Machine-learning estimates, not calculations

IrGe(001)/B6O(01-12) junction; ML-predicted r2SCAN+rVV10 (remark: this method failed a lab check: work of separation); work of separation (WoS): 3.03 J/m²
Pm-3n Nb3Pt(111) on Pm-3m HoMg(100); ML-predicted r2SCAN+rVV10; work of separation (WoS): 3.47 J/m²
CaTiO3(001)/Sr3V2O8(01-12) junction; ML-predicted r2SCAN+rVV10; work of separation (WoS): 1.35 J/m²
Ce(111)/Sr-ended SrSnO3(010); ML-predicted r2SCAN+rVV10 (remark: this method failed a lab check: a work of adhesion's change between two substrates); interfacial cleavage energy: 1.54 J/m²
P63/mmc Hf(0001) on Fm-3m NaCl(100); ML-predicted r2SCAN+rVV10 (remark: this method failed a lab check: work of separation); work of separation (WoS): 0.44 J/m²
Fm-3m GdSb(100) on Fm-3m LaTe(100); ML-predicted r2SCAN+rVV10; work of separation (WoS): 1.47 J/m²
I4/mmm HfH2(112) on Pn-3m Ag2O(100); ML-predicted r2SCAN+rVV10 (remark: this method failed a lab check: work of separation); work of separation (WoS): 3.97 J/m²
Ti5Te4(110)/tetragonal MoO2(100) junction; ML-predicted r2SCAN+rVV10; work of separation (WoS): 1.12 J/m²
Cu2SnTe3(121)/Sn(100) junction; ML-predicted r2SCAN+rVV10; work of separation (WoS): 0.7 J/m²
R-3m Pt3Te4(0001) on R-3m Al4C3(0001); ML-predicted r2SCAN+rVV10 (remark: this method failed a lab check: work of separation); work of separation (WoS): 0.49 J/m²
Ba2In2O5(100)/Ba2PdF6(100) junction; ML-predicted r2SCAN+rVV10; work of separation (WoS): 1.8 J/m²
I4/mcm Mo5Si3(100) on Im-3m Na(100); ML-predicted r2SCAN+rVV10; work of separation (WoS): 1.37 J/m²
Au(111)/Ti2O3(11-20) junction; ML-predicted r2SCAN+rVV10; work of separation (WoS): 1.33 J/m²
ZrIr3(100)/HoRh(111) junction; ML-predicted r2SCAN+rVV10; work of separation (WoS): 4.43 J/m²
In(101)/ReB2(10−10); ML-predicted r2SCAN+rVV10 (remark: this method has passed no lab check, and failed one on pairs that react); interfacial cleavage energy: 2.52 J/m²
HoS(100)/CaAg(001) junction; ML-predicted r2SCAN+rVV10; work of separation (WoS): 1.17 J/m²
Fm-3m Al(110) on Pnma GeSe(001); ML-predicted r2SCAN+rVV10 (remark: this method failed a lab check: work of separation); work of separation (WoS): 0.76 J/m²
TaS2(0001)/Fe3Si(100) junction; ML-predicted r2SCAN+rVV10; work of separation (WoS): 2.6 J/m²
NbB2(10-11)/Mg3NF3(100) junction; ML-predicted r2SCAN+rVV10 (remark: this method failed a lab check: work of separation); work of separation (WoS): 1.09 J/m²
PdTe(0001)/NbB(111) junction; ML-predicted r2SCAN+rVV10; work of separation (WoS): 3.37 J/m²
Ta2N(0001)/PrPt2(111) junction; ML-predicted r2SCAN+rVV10; work of separation (WoS): 3.96 J/m²
TiAl(001)/ScN(100) junction; ML-predicted r2SCAN+rVV10 (remark: this method failed a lab check: work of separation); work of separation (WoS): 2.55 J/m²
Hf2Si(001)/K2UO4(001) junction; ML-predicted r2SCAN+rVV10 (remark: this method failed a lab check: work of separation); work of separation (WoS): 1.38 J/m²
Cr3Si(110)/SiC(110) [F-43m] junction; ML-predicted r2SCAN+rVV10 (remark: this method failed a lab check: work of separation); work of separation (WoS): 4.61 J/m²
CuAu(101)/YSi(111); ML-predicted r2SCAN+rVV10 (remark: this method has passed no lab check, and failed one on pairs that react); interfacial cleavage energy: 2.21 J/m²
HfSi(210)/t-HfO2(001) junction; ML-predicted r2SCAN+rVV10 (remark: this method failed a lab check: work of separation); work of separation (WoS): 1.77 J/m²
Rh(001)/TiB(101); ML-predicted r2SCAN+rVV10 (remark: this method has passed no lab check, and failed one on pairs that react); interfacial cleavage energy: 5.33 J/m²
Sr3P4(110)/NaCl(110) junction; ML-predicted r2SCAN+rVV10; work of separation (WoS): 0.55 J/m²
WTe2(001)/Cu2ZnSiS4(010) junction; ML-predicted r2SCAN+rVV10 (remark: this method failed a lab check: work of separation); work of separation (WoS): 0.42 J/m²
Fm-3m PaAs(100) on I4/mcm Pt3Ge(112); ML-predicted r2SCAN+rVV10; work of separation (WoS): 3.07 J/m²
LaSn3(100)/HoTl(110) junction; ML-predicted r2SCAN+rVV10; work of separation (WoS): 1.72 J/m²
LaPt2(111)/NbAu2(10-10) junction; ML-predicted r2SCAN+rVV10; work of separation (WoS): 3.82 J/m²